Rough figures, taken from calculations and perturbed at random

[approximate HSE06 hybrid DFT] HfO2 (space group Pca21), F on O's site next to interstitial O (remark: the host may rearrange around F_O–O_i(+2); the host may rearrange around F_O–O_i(+1)): charge-state transition level (+/2+) referenced to the VBM = 0.54 eV